Rough figures, taken from calculations and perturbed at random.

In this work, the ΔE<sub>seg</sub> (bulk reference) for interstitial Sb in the amorphous film of an a-Ti<sub>0.50</sub>Ge<sub>0.50</sub>/Ge contact (site 1, 3 Ti and 5 Ge neighbors, sample 1) at the approximate r²SCAN (VASP, unrelaxed, k points: 4, spin orbit: False) level is 0.50 eV.
In the approximate HSE06 with spin–orbit coupling description of Sb in a void of the film (site 2, with 3 Ti and 6 Si as neighbours) at a contact of amorphous Ti0.50Si0.50 on Si, wide sample 7, the ΔE<sub>seg</sub> (bulk reference) is about -0.75 eV.
Approximate r²SCAN (VASP, relaxed) ΔE<sub>seg</sub> (bulk reference) for the Ga_Si defect coordinated to 1 Ge and 3 Si at site 1 in plane 4 of Si<sub>0.5</sub>Ge<sub>0.5</sub>/a-Ti<sub>0.50</sub>(Si,Ge)0.50 junction sample 3: about 0.0 eV.
The ΔE<sub>seg</sub> (bulk reference) that approximate HSE06 with spin–orbit coupling assigns to Se for Ge in plane 1 (site 3, with 1 Ti, 2 Ge and 1 Si as neighbours) at a contact of amorphous Ti0.33(Si,Ge)0.67 on Si0.5Ge0.5, sample 2 is -1.9 eV.
For a system consisting of the P impurity occupying Si site 9 in the amorphous Ti<sub>0.50</sub>Si<sub>0.50</sub> contact film on Si (sample 1, neighbouring atoms: 6 Ti and 3 Si), the approximate r²SCAN (VASP, relaxed) ΔE<sub>seg</sub> (bulk reference) is -1.0 eV.
In the case of B substituting for Si in plane 5 (site 1, 4 Si neighbors) at the a-Ti<sub>0.50</sub>Si<sub>0.50</sub>/Si interface, sample 1, the ΔE<sub>seg</sub> (bulk reference) from approximate r²SCAN (VASP, relaxed, k points: 6) is -0.56 eV.
Using approximate r²SCAN (Ansatz, unrelaxed), we find that the ΔE<sub>seg</sub> (bulk reference) for phosphorus replacing silicon at site 4 (surrounded by 1 Ni and 4 Si) in atomic plane 2 of sample 2 of an amorphous Ni<sub>0.50</sub>Si<sub>0.50</sub> contact on silicon is -0.63 eV.
Here the ΔE<sub>seg</sub> (bulk reference) for the C_Si defect coordinated to 2 Ge and 2 Si at site 1 in plane 4 of Si<sub>0.5</sub>Ge<sub>0.5</sub>/a-Ti<sub>0.62</sub>(Si,Ge)0.38 junction sample 1 is given by approximate HSE06 with spin–orbit coupling as -0.13 eV.
Approximate HSE06 with spin–orbit coupling puts the ΔE<sub>seg</sub> (bulk reference) for a substitutional indium dopant at the amorphous-Ti<sub>0.50</sub>Si<sub>0.50</sub>-on-Si contact (wide sample 4, atomic layer 1, Si site 5, neighbouring atoms: 3 Ti and 2 Si) at about -2.77 eV.
We report the approximate HSE06 with spin–orbit coupling ΔE<sub>seg</sub> (bulk reference) for the Ga impurity occupying Si site 13 in the amorphous Ti<sub>0.50</sub>Si<sub>0.50</sub> contact film on Si (sample 8, neighbouring atoms: 6 Ti and 1 Si) as -0.92 eV.
System: In for Si in the film (site 1, with 3 Ti and 2 Si as neighbours) at a contact of amorphous Ti0.50Si0.50 on Si, sample 19; functional: approximate r²SCAN (VASP, relaxed); ΔE<sub>seg</sub> (bulk reference): about -2.01 eV.
In the approximate r²SCAN (Ansatz, on VASP's structure, k points: 4) description of interstitial In in the amorphous film of an a-Ti<sub>0.50</sub>Ge<sub>0.50</sub>/Ge contact (site 3, 2 Ti and 8 Ge neighbors, sample 2), the ΔE<sub>seg</sub> (bulk reference) is about 0.04 eV.
